Calculated results with some random noise added

polar orthorhombic HfO2, aluminum replacing a hafnium atom; approximate HSE06 (remark: the host may rearrange around Al_Hf(+1)); +1/0 ionization level above the VBM: 0.29 eV